# Neural-network predictions for known or invented materials (not calculations)

Crystal; Space group; Method; Imaginary part of the dielectric constant due to interband transitions at 5 eV
GdPdSb2; P4/nmm; ML-r²SCAN; 7.73